Surrogate-model predictions

crystal & method & remark & work of separation [J/m²] \\
\hline
Mg(0001) bonded to Ni$_2$Si(100) & estimated r²SCAN+rVV10 & this method has passed no lab check, and failed one on pairs that react & 2.48 \\
NbN(10$\bar{1}$1) [P$\bar{6}$m2]/InGaO$_3$(0001) [P6$_3$/mmc] junction & estimated r²SCAN+rVV10 & this method failed a lab check: work of separation & 2.78 \\
P42/mnm ZnF2(110) on F-43m BeS(110) & estimated r²SCAN+rVV10 & - & 1.15 \\
Fm-3m PtIn2(111) on P42/mnm TiO2(101) & estimated r²SCAN+rVV10 & this method failed a lab check: work of separation & 0.71 \\
ZnSnP$_2$(100) [I$\bar{4}$2d]/KMgH$_3$(100) [Pm$\bar{3}$m] junction & estimated r²SCAN+rVV10 & - & 1 \\
P6/mmm ScB2(0001) on P212121 BaGeO3(001) & estimated r²SCAN+rVV10 & this method failed a lab check: work of separation & 1.12 \\
PrCd(111) [Pm$\bar{3}$m]/CuAl$_2$(110) [I4/mcm] junction & estimated r²SCAN+rVV10 & - & 2.25 \\
Ru(10$\bar{1}$1) [P6$_3$/mmc]/MoS$_2$(0001) [R3m] junction & estimated r²SCAN+rVV10 & this method failed a lab check: work of separation & 1.71 \\